Surrogate-model predictions

[ML-r2SCAN+rVV10] bcc K(110)/cubic MgSe(100) (remark: this method failed a lab check: work of separation): interfacial work of separation = 0.53 J/m^2
[ML-r2SCAN+rVV10] orthorhombic SrRuO3(010)/fcc Rh(110): interfacial work of separation = 3.19 J/m^2